Compound	Symmetry	Theory	Formation energy [eV/atom]
Rb<sub>2</sub>SeCl<sub>4</sub>	I4/mmm, No. 139	ML-DFT (r2SCAN)	-1.5